Surrogate-model predictions

Compound & Method & Separation work [J/m2] \\
\hline
hexagonal potassium bismuthide (0001)/monoclinic manganese phosphorus trisulfide (001) interface & ML-r2SCAN+rVV10 & 0.49 \\